A fitted model's guesses for known or invented materials (not calculations)

When melt-quenched amorphous La0.59Bi0.36Al0.05O1.5 is calculated with ML-r2SCAN+rVV10 (remark: a learned potential made the glass), the formation energy relative to the pure elements is -2.8 eV per atom.